Output of a DFT surrogate (not simulated directly):

Calculations on Mo3Co4Ti3Ta5P7 (R3m, no. 160) with ML-r²SCAN yield a minimum lattice thermal conductivity of 1.28 W/(m K).